At ambient conditions the ML-estimated static dielectric constant of barium gadolinium niobium selenide (Ba₂GdNbSe₆) [I4/m] is 33.9.
The ML-estimated static dielectric constant of Ga₀.₆₆B₀.₃₄N is usually quoted as 8.5.
iron palladium chloride (FePdCl₅) is characterized by a room-temperature ML-estimated static dielectric constant of 7.2.